Formula; Method; Result
P21/c ZrO2(110) on Pnma MoO3(100); ML-r²SCAN+rVV10 with HSE06 band edges; valence band step from MoO3 to ZrO2 2.15 eV
Fm-3m PbS(110) deposited on R-3c AlF3(01-12); ML-r²SCAN+rVV10 with HSE06 band edges; valence band step from AlF3 to PbS 7.04 eV
R-3m CuCrO2(1-102) deposited on P3_121 GeO2(10-10); ML-r²SCAN+rVV10 with HSE06 band edges; valence band step from GeO2 to CuCrO2 2.75 eV
P4mm BaTiO3(210) deposited on P4_12_12 SiO2(100), coincidence cell 2; ML-r²SCAN+rVV10 with HSE06 band edges; valence band step from SiO2 to BaTiO3 1.80 eV
P42/mnm NiF2(100) on Fm-3m NaH(100); ML-r²SCAN+rVV10 with HSE06 band edges; valence band step from NaH to NiF2 -2.72 eV
Cmcm AgCuS(010) deposited on R-3c Al2O3(01-12), coincidence cell 2; ML-r²SCAN+rVV10 with HSE06 band edges; valence band step from Al2O3 to AgCuS 2.70 eV
I4_1/a SrMoO4(001) deposited on Fd-3m Si(111); ML-r²SCAN+rVV10 with HSE06 band edges; valence band step from Si to SrMoO4 -4.18 eV
Pnma CaTiO3(010) deposited on I4/mmm Ba2SnO4(001); ML-r²SCAN+rVV10 with HSE06 band edges; valence band step from Ba2SnO4 to CaTiO3 0.22 eV
Fm-3m LiF(100) deposited on F-43m BP(110); ML-r²SCAN+rVV10 with HSE06 band edges; valence band step from BP to LiF -3.70 eV
F-43m GaSb(110) on Pbam Bi2Al4O9(100); ML-r²SCAN+rVV10 with HSE06 band edges; valence band step from Bi2Al4O9 to GaSb 2.57 eV
Fd-3m Ca2Nb2O7(110) deposited on 4H SiC(11-20); ML-r²SCAN+rVV10 with HSE06 band edges; valence band step from SiC to Ca2Nb2O7 -1.10 eV
F-43m SiC(111)B deposited on P-3m1 Mg3Nb6O11(0001); ML-r²SCAN+rVV10 with HSE06 band edges; valence band step from Mg3Nb6O11 to SiC -0.77 eV